Estimated by a model fitted to DFT

Task: estimate the estimated HSE06 result for the In_Hf-Ni_i complex in baddeleyite-type HfO2.
Answer: binding energy of the -2 complex 0.29 eV